Machine-learning estimates, not calculations

Calculations on the Mg_Si substitutional defect next to Zn occupying one C site in 4H-SiC with estimated HSE06 (remark: shallow levels aren't counted) yield a +1/0 level, VBM-referenced of 0.72 eV.
Calculations on I on O's site next to Ti on Hf's site in monoclinic HfO2 with estimated HSE06 (remark: shallow levels aren't counted) yield a transition level above valence band (0/-1) of 4.94 eV.
With surrogate HSE06, we obtain for substitutional Se on the As site immediately neighbouring one Cr atom in an interstitial position in zinc-blende GaAs (remark: shallow levels aren't counted) a ε(+1/0) referenced to the valence band edge of 1.31 eV.
Calculations on the Ca_Al-Fe_i pair in alpha-Al2O3 (R-3c) with estimated HSE06 (remark: shallow levels aren't counted) yield a transition level above valence band (0/-1) of 5.4 eV.